# Approximate values from a learned model for possibly hypothetical materials (not simulated directly)

Calculations on Ba2PI (R-3m) with ML-HSE06 hybrid DFT yield an estimated Eg (direct) of 2.0 eV.
Calculations on Rb4BaSrSn2Te8 (P21, #4) with ML-HSE06 hybrid DFT yield an estimated Eg (direct) of 1.9 eV.
With ML-HSEsol, we obtain for ordered Mg1.875Hg0.125C (F-43m, #216) an estimated Eg (direct) of 1.2 eV.
With ML-HSE06 hybrid DFT, we obtain for Sr2AgN (R-3m, #166) an estimated Eg (direct) of 0.8 eV.